These notes report only estimates from a machine-learned model of what the named methods would give, not calculations or measurements. Some random noise has been added.

ML-predicted HSE06 hybrid DFT incremental binding energy (separate cluster and interstitial minus the combined complex, all neutral) for the Li_i defect attached to a vacant site bordered by two Be in substitutional positions in diamond cubic elemental silicon: about 1.71 eV.
The ML-predicted HSE06 hybrid DFT value of the association energy (neutral pair from neutral constituents, positive if bound) for the Al-Al pair (Al_i–Al_Si) in Si-I is 1.7 eV.
Going by ML-predicted HSE06 hybrid DFT, the pairing energy (positive means attraction) for neutral defects for the Se_Ge-Nb_Ge complex in zinc-blende Si0.5Ge0.5 (atomically ordered alloy) should be 1.03 eV.
Turning to B on Ge's site next to Ca on Ge's site in diamond-cubic Ge (Fd-3m), the ML-predicted HSE06 hybrid DFT pair binding energy (neutral pair from neutral constituents, positive = bound) amounts to about 0.7 eV.
Applied to a single Zr interstitial held at a cluster of two Ga substituted next to a vacancy in diamond cubic Si (Fd-3m), ML-predicted HSE06 hybrid DFT gives the trap binding energy (last interstitial only, all species neutral, positive if trapped) as 2.55 eV.
Our ML-predicted HSE06 hybrid DFT estimate of the binding energy E_b (> 0 is attractive) for neutral pair from neutral constituents for a substitutional beryllium dopant paired with a substitutional nitrogen dopant in diamond-cubic Ge (Fd-3m, No. 227) is about 1.63 eV.
With ML-predicted HSE06 hybrid DFT, the binding energy (positive if they attract) (between neutral defects) for the Pd_Si–Na_i complex in diamond cubic elemental silicon is 1.6 eV.
If you need the Eb for neutral defects (energy released on pairing) for a Sn substitutional on Si next to a Cd substitutional on Ge in zinc-blende GeSi (an ordered alloy), ML-predicted HSE06 hybrid DFT gives about 0.0 eV.
For the complex formed by P on the Ge site and Nb on the Ge site in zinc-blende Si0.5Ge0.5 (an ordered alloy), the ML-predicted HSE06 hybrid DFT binding energy (positive if they attract) (between neutral defects) is about 0.53 eV.
The ML-predicted HSE06 hybrid DFT prediction for the binding energy (positive if they attract) (between neutral defects) of a defect pair of a Mn interstitial and a vanadium interstitial in diamond cubic Si is 1.69 eV.
Method: ML-predicted HSE06 hybrid DFT; property: interstitial detachment energy (cost of moving the added interstitial far from the cluster, all species neutral); structure: diamond-cubic Ge (Fd-3m) containing the Cl interstitial attached to a dopant-vacancy complex of composition In3V; value: about 3.4 eV.
As for an interstitial N atom trapped by a cluster of four Mg substituted next to a vacancy in germanium (Ge), the interstitial trapping energy (energy before capture minus energy after, neutral charge states throughout) with ML-predicted HSE06 hybrid DFT comes out at 4.6 eV.
Method: ML-predicted HSE06 hybrid DFT; property: binding energy (positive if they attract) (between neutral defects); structure: the H–Zn complex (H_{i}–Zn_{i}) in zincblende SiGe (alloy in an ordered configuration); value: 1.52 eV.
With the ML-predicted HSE06 hybrid DFT functional, the interstitial trapping energy for an interstitial Pd atom trapped by a vacant site bordered by four Sn in substitutional positions in diamond cubic Si (remark: all defects neutral) works out to 1.7 eV.
The short answer is that the ML-predicted HSE06 hybrid DFT binding energy of the complex for neutral pair from neutral constituents (positive if bound) for the Mn_i-Sn_Si associate in zinc blende SiGe (F-43m, an ordered alloy) is -0.2 eV.
For interstitial nickel complexed with a substitutional oxygen dopant in Ge, the pair binding energy (neutral pair from neutral constituents, positive if bound) at the ML-predicted HSE06 hybrid DFT level of theory is about 1.42 eV.
Density functional theory with ML-predicted HSE06 hybrid DFT puts the binding energy (positive if they attract) (between neutral defects) for the S_Si-Li_Ge complex in zinc-blende Si0.5Ge0.5 (chemically ordered alloy) at 2.6 eV.
The ML-predicted HSE06 hybrid DFT result for the binding energy (positive if they attract) (between neutral defects) of C_Ge-B_i in α-Ge is about 2.66 eV.
